a-(Ta2O5)0.489(TiO2)0.473(Sc2O3)0.038 by ML-r2SCAN with HSE06's shift (remark: a learned potential made the glass; this method failed a lab check) -> estimated optical gap E_opt from Tauc extrapolation 4.3 eV
monolayer MoTe2 supported on VSe2 by ML-r2SCAN+rVV10 -> rigid work of separation 0.3 J/m²
Mg2Ge2AsN3 (C2, #5) by ML-r2SCAN and r2SCAN+rVV10 -> low-frequency dielectric constant 10
InK2Sb (F-43m, #216) by ML-r2SCAN meta-GGA -> low-frequency dielectric constant 21
Gd5O4(CO3)2Br3 (C2/m) by ML-r2SCAN meta-GGA (remark: without LO-TO splitting) -> ω_max(Γ) 1775 cm^-1
Mg5Pd6Au4Si16 (F-43m), (331) surface by ML-r2SCAN meta-GGA -> surface energy γ 1.0 J/m²
Fe58Hf15B27 amorphous alloy (at.%) by ML-r2SCAN meta-GGA (remark: a learned potential made the glass) -> formation energy E_f -0.1 eV atom⁻¹
OsCs4O4(1 0 -1) slab (C2/m, #12) by ML-r2SCAN meta-GGA -> OOH adsorption energy (r2SCAN) 2.3 eV
monolayer SnS2 supported on Al(110) by ML-r2SCAN+rVV10 with HSE06 band edges (remark: this method failed a lab check) -> E_c − E_F at the interface 0.9 eV
ZnTaSi(1 0 1) slab (Cmcm, #63) by ML-r2SCAN meta-GGA -> work function 4.4 eV
Sn2Tb2O7(1 1 0) slab (Fd-3m, #227) by ML-RPBE -> ΔE_OH* (RPBE) -0.5 eV
Sr2GeAs2(1 1 -1) slab (P21/c, #14), from the bulk band edges by ML-r2SCAN+rVV10 -> ionization potential (IP) 3.4 eV
Be4Ac3YO10(10-14) slab (P-6m2, #187) by an ML model of the study of adsorption in HSE06+D4 (starting from r2SCAN's structures) -> energy of adsorption of sulfur from D4-corrected HSE06 -0.6 eV
Ru(0001) on YVO4(100) (zircon structure) by ML-r2SCAN+rVV10 with HSE06 band edges -> E_c − E_F at the interface 0.5 eV
Zn (I41/amd), dilute Se solute by ML-r2SCAN meta-GGA -> impurity solution energy relative to its pure element 0.5 eV
CoTi15S15H (R-3m, #166) by ML-r2SCAN meta-GGA -> elastic shear modulus 83 GPa